Estimated by a model fitted to DFT

Formula & Space group & Case & Functional & Remark & Result \\
\hline
silicon & - & defect pair of an interstitial Na atom and a vanadium substitutional & ML-estimated HSE06 & shallow levels aren't counted & (0/1+) thermodynamic transition level below the conduction band edge 0.61 eV \\
monoclinic Ga2O3 & - & Ga vacancy next to a Mn atom at an interstitial site & ML-estimated HSE06 & shallow levels aren't counted & 0/-1 thermodynamic level below the CBM 1.68 eV \\
monoclinic ZrO2 & P21/c & W_Zr substitution beside a Si_Zr substitution & ML-estimated HSE06 & shallow levels aren't counted & energy of the +2/+1 transition below the conduction band bottom 1.97 eV \\
zinc-blende GaAs & - & Fe on Ga's site next to Zn on Ga's site & ML-HSE06 & shallow levels aren't counted & -1/-2 thermodynamic level below the CBM 0.54 eV \\
monoclinic HfO2 & P21/c & F on O's site next to interstitial Li & estimated HSE06 & shallow levels aren't counted & distance of the 0/-2 level below the conduction band 0.08 eV \\
alpha-Al2O3 & R-3c & C on Al's site next to Nb on Al's site & ML-predicted HSE06 & shallow levels aren't counted & E_C − ε(-4/-5) 0.39 eV \\